* Sc18Nb5Cu3Pd10 (R-3): ML-r2SCAN meta-GGA bare plasma frequency ω_pl 1.99 eV
* BaCuSn3 (Cmmm): ML-r2SCAN meta-GGA bare plasma frequency ω_pl 3.95 eV
* Nb2SeS2 (R-3m): ML-r²SCAN, from the Fermi surface ⟨ω_p⟩ 3.13 eV
* MgNi2P2 (I4/mmm): ML-r2SCAN meta-GGA bare plasma frequency ω_pl 5.05 eV
* Ba16Al20In4Ir3 (Pmmm): ML-r2SCAN meta-GGA bare plasma frequency ω_pl 1.66 eV
* MnNiPtIn (I-4m2): ML-r2SCAN meta-GGA bare plasma frequency ω_pl 5.87 eV
* Y3Ru4Rh (R-3m): ML-r2SCAN meta-GGA bare plasma frequency ω_pl 4.13 eV
* Hf2Ir3Sn2 (R3m): ML-r2SCAN meta-GGA bare plasma frequency ω_pl 2.15 eV
* BaSc4In5 (P4/mmm): ML-r2SCAN meta-GGA bare plasma frequency ω_pl 3.08 eV
* Li3Cu3Al2 (R3m): ML-r2SCAN meta-GGA bare plasma frequency ω_pl 7.22 eV
* CsBi6NiGe4Te18 (P-3m1): ML-r²SCAN+rVV10 bare plasma frequency ω_pl 0.98 eV
* Ta2Al4FeCo3Cu2 (C2/m): ML-r²SCAN, from the Fermi surface ⟨ω_p⟩ 2.60 eV
* Sr3B9Rh4 (P4/mmm): ML-r2SCAN meta-GGA bare plasma frequency ω_pl 2.62 eV
* Ni3HgIr3Ru2 (P31m): ML-r2SCAN meta-GGA bare plasma frequency ω_pl 4.42 eV
* Th5ZnSn3 (P-3m1): ML-r2SCAN meta-GGA bare plasma frequency ω_pl 2.62 eV
* NbVMn4 (F-43m): ML-r2SCAN meta-GGA bare plasma frequency ω_pl 1.93 eV
* CaAu2 (P63/mmc): ML-r2SCAN meta-GGA bare plasma frequency ω_pl 5.02 eV
* Ba6InSn2 (Immm): ML-r2SCAN meta-GGA bare plasma frequency ω_pl 1.26 eV
* PdCuZn (P-6m2): ML-r2SCAN meta-GGA bare plasma frequency ω_pl 7.28 eV
* Nd5Si3C (P63/mcm): ML-r2SCAN meta-GGA bare plasma frequency ω_pl 1.84 eV
* Sc6Ag2Al (P-62m): ML-r2SCAN meta-GGA bare plasma frequency ω_pl 2.42 eV
* V20Si12Al (P2/m): ML-r2SCAN meta-GGA bare plasma frequency ω_pl 1.92 eV
* Sc7Cu5SbAs7 (P1): ML-r2SCAN meta-GGA bare plasma frequency ω_pl 1.16 eV
* Y5Sc5Ga4Pd4 (Imm2): ML-r2SCAN meta-GGA bare plasma frequency ω_pl 1.85 eV
* Sn5Ga3 (Fm-3m): ML-r2SCAN meta-GGA bare plasma frequency ω_pl 8.38 eV
* PdPt3 (I4/mmm): ML-r2SCAN meta-GGA bare plasma frequency ω_pl 6.89 eV
* Ba2Ag6SeGe (R-3m): ML-r2SCAN meta-GGA bare plasma frequency ω_pl 2.38 eV
* Y2RuZn2 (Immm): ML-r2SCAN meta-GGA bare plasma frequency ω_pl 3.85 eV
* V14CoPt (Cmmm): ML-r2SCAN meta-GGA bare plasma frequency ω_pl 4.54 eV
* dimanganese nitride (Pbcn): ML-r2SCAN meta-GGA bare plasma frequency ω_pl 2.23 eV
* Zr4O (Fdd2): ML-r2SCAN meta-GGA bare plasma frequency ω_pl 2.31 eV
* Ni3AuRh2 (P4/mmm): ML-r2SCAN meta-GGA bare plasma frequency ω_pl 5.89 eV